Surrogate-model predictions for materials that may not exist (not calculations)

We ran ML-HSE06 on F16H20Br6N6O2Ni (P-1) and found that its predicted band gap is 2.7 eV.